Estimated by a model fitted to DFT

| Compound | Functional | Remark | Result |
|---|---|---|---|
| Ta$_{5}$Si$_{3}$ (211) on top of Li (100) | ML-r2SCAN+rVV10 | - | interface separation energy 2.2 J/m² |
| TiTc (110) on top of TaRu (101) | ML-r2SCAN+rVV10 | - | interface separation energy 6.22 J/m² |
| TaSi$_{2}$ (10-11) on top of Cu (110) | ML-r2SCAN+rVV10 | - | interface separation energy 3.32 J/m² |
| ZrW$_{2}$ (110) on top of YGa$_{2}$ (10-11) | ML-r2SCAN+rVV10 | - | interface separation energy 3.24 J/m² |
| Fm-3m Pt(111) on I-42m Cu2CdGeTe4(110) | ML-r2SCAN+rVV10 | this method failed a lab check: work of separation | interface separation energy 2 J/m² |
| Dy (0001) on top of TiRu (100) | ML-r2SCAN+rVV10 | - | interface separation energy 4.03 J/m² |
| P63/mmc Ti(10-10) on Pm-3m ScAl3(100) | ML-r2SCAN+rVV10 | - | interface separation energy 3.83 J/m² |
| Nb$_{6}$C$_{5}$ (110) on top of NaN$_{3}$ (01-12) | ML-r2SCAN+rVV10 | this method failed a lab check: work of separation | interface separation energy 1.13 J/m² |
| Cmcm NiB(010) on R-3m RbNdSe2(10-11) | ML-r2SCAN+rVV10 | this method failed a lab check: work of separation | interface separation energy 0.61 J/m² |
| Rh$_{2}$P (111) on top of WSe$_{2}$ (0001) | ML-r2SCAN+rVV10 | this method failed a lab check: work of separation | interface separation energy 0.77 J/m² |
| PtGe$_{2}$ (101) on top of Pt (111) | ML-r2SCAN+rVV10 | - | interface separation energy 3.18 J/m² |
| HfSi (001) on top of Sr$_{2}$Ru$_{3}$O$_{10}$ (100) | ML-r2SCAN+rVV10 | - | interface separation energy 3.6 J/m² |
| Re (10-10) on top of ZrB$_{12}$ (100) | ML-r2SCAN+rVV10 | - | interface separation energy 4.86 J/m² |
| La (111)–α-MoB-structured MoB (112) interface | ML-r2SCAN+rVV10 | this method has passed no lab check, and failed one on pairs that react | work of interfacial separation per unit area 3.14 J/m² |
| Ni$_{3}$N (0001) on top of Tm (0001) | ML-r2SCAN+rVV10 | - | interface separation energy 4.72 J/m² |
| CuAl (001) on top of Ca$_{4}$P$_{2}$O (001) | ML-r2SCAN+rVV10 | this method failed a lab check: work of separation | interface separation energy 1.69 J/m² |
| P4/mmm BaNb7O9(001) on P42/mnm V8N(110) | ML-r2SCAN+rVV10 | - | interface separation energy 3.07 J/m² |
| Fm-3m TaC(100) on Fm-3m Tl2PtCl6(100) | ML-r2SCAN+rVV10 | this method failed a lab check: work of separation | interface separation energy 0.58 J/m² |
| F-43m BP(110) on I-42d CuAlSe2(110) | ML-r2SCAN+rVV10 | - | interface separation energy 1.19 J/m² |
| Bi (0001)–rhombohedral MoB2-structured MoB$_{2}$ (01−12) interface | ML-r2SCAN+rVV10 | this method has passed no lab check, and failed one on pairs that react | work of interfacial separation per unit area 1.44 J/m² |
| Y (0001)–SiO$_{2}$ (001) (α-cristobalite type) interface | ML-r2SCAN+rVV10 | this method failed a lab check: a work of adhesion's change between two substrates | work of interfacial separation per unit area 3.22 J/m² |
| MnIr (110) on top of Mg (10-10) | ML-r2SCAN+rVV10 | - | interface separation energy 3.07 J/m² |
| Cd (0001)–In$_{2}$O$_{3}$ (11−20) (corundum type) interface | ML-r2SCAN+rVV10 | this method failed a lab check: a work of adhesion's change between two substrates | work of interfacial separation per unit area 0.89 J/m² |
| SrTl (100) on top of WN (0001) | ML-r2SCAN+rVV10 | - | interface separation energy 3.88 J/m² |
| Sb (0001) on top of Ru (10-10) | ML-r2SCAN+rVV10 | - | interface separation energy 2.39 J/m² |
| AgMg (110)–MnP-structured NiGe (210) interface | ML-r2SCAN+rVV10 | this method has passed no lab check, and failed one on pairs that react | work of interfacial separation per unit area 2.09 J/m² |
| BaAg$_{2}$ (011) on top of Bi$_{2}$Al$_{4}$O$_{9}$ (010) | ML-r2SCAN+rVV10 | this method failed a lab check: work of separation | interface separation energy 0.84 J/m² |
| Fm-3m SrSe(100) on 6H SiC(0001)A | ML-r2SCAN+rVV10 | - | interface separation energy 0.94 J/m² |
| V$_{3}$Si (111) on top of ScRh$_{3}$ (111) | ML-r2SCAN+rVV10 | - | interface separation energy 4.53 J/m² |
| LiGa (110) on top of VNi$_{3}$ (101) | ML-r2SCAN+rVV10 | - | interface separation energy 3.25 J/m² |
| Y$_{2}$BiO$_{2}$ (101) on top of PrBr$_{3}$ (10-10) | ML-r2SCAN+rVV10 | this method failed a lab check: work of separation | interface separation energy 0.6 J/m² |
| I4/mcm Zr2Ni(110) on Pm-3m BaNbO3(111) | ML-r2SCAN+rVV10 | - | interface separation energy 2.93 J/m² |